Machine-learning estimates, not calculations

| compound | space group | case | theory | remark | result |
|---|---|---|---|---|---|
| α-Ge | - | Pt(Ge)-C(Ge) pair | ML-estimated HSE06 | shallow levels aren't counted | transition level above valence band (0/-1) 0.49 eV |
| β-Si3N4 | - | C(N)-C(N) pair | surrogate HSE06 | - | binding energy (positive if they attract) (between neutral defects) 0.83 eV |
| α-quartz SiO2 | P3221 | Ca on Si's site next to Ge on Si's site | ML-HSE06 | shallow levels aren't counted | transition level above valence band (+1/0) 1.19 eV |
| ordered Hf0.5Zr0.5O2 | Pc | Ga(Zr)-Cu(Zr) pair, chemically ordered alloy | ML-estimated HSE06 | - | binding energy (positive if they attract) (Cu_Zr(-2) + Ga_Zr(-1) → Cu_Zr–Ga_Zr(-3)) 0.06 eV |
| zinc-blende InP | F-43m | Be on In's site next to interstitial Fe | ML-predicted HSE06 | shallow levels aren't counted | transition level below conduction band (+1/0) 0.69 eV |
| ZB GaAs | - | Y(Ga)-La(Ga) pair | ML-predicted HSE06 | - | binding energy (positive if they attract) (La_Ga(0) + Y_Ga(0) → La_Ga–Y_Ga(0)) -0.06 eV |
| TiO2 | P4_2/mnm | migration of the vanadium interstitial, rutile, triply positive | estimated HSE06 | - | migration barrier 1.16 eV |
| 2H-WSe2 | - | Zr(W)-Sr(W) pair | estimated HSE06 | shallow levels aren't counted | transition level above valence band (0/-1) 0.27 eV |